Compound	Functional	Remark	Result
In0.25Al0.75Sb/In0.8125Al0.1875As on InAs(110)	ML-HSE06 + SOC	this method failed a lab check	valence band offset Ev(In0.25Al0.75Sb) − Ev(In0.8125Al0.1875As) 0.54 eV
aluminum antimonide/Al0.9375Ga0.0625As0.3125Sb0.6875 heterojunction, (001) orientation, at the in-plane lattice constant of InP	ML-HSE06 + SOC	this method failed a lab check	valence band offset Ev(AlSb) − Ev(Al0.9375Ga0.0625As0.3125Sb0.6875) 0.24 eV